Approximate values from a learned model for known or invented materials.

- niobium carbide (100)–single-layer WSi2N4 interface: ML-r2SCAN+rVV10 unrelaxed work of adhesion 0.43 J m⁻²
- monolayer HfS2 on Tl(0001): ML-r2SCAN+rVV10 unrelaxed work of adhesion 0.56 J m⁻²
- monolayer HfSe2 on Zn(0001): ML-r2SCAN+rVV10 unrelaxed work of adhesion 0.49 J m⁻²
- hafnium(0001)–single-layer tin diselenide interface: ML-r2SCAN+rVV10 unrelaxed work of adhesion 6.79 J m⁻²
- ruthenium(10-11)–single-layer h-BN interface: ML-r2SCAN+rVV10 unrelaxed work of adhesion 0.66 J m⁻²
- titanium(10-10)–single-layer bismuth oxybromide interface: ML-r2SCAN+rVV10 unrelaxed work of adhesion 1.81 J m⁻²
- monolayer GaTe on Zr(0001): ML-r2SCAN+rVV10 unrelaxed work of adhesion 2.22 J m⁻²
- tin(101)–single-layer bismuth telluride interface: ML-r2SCAN+rVV10 unrelaxed work of adhesion 0.41 J m⁻²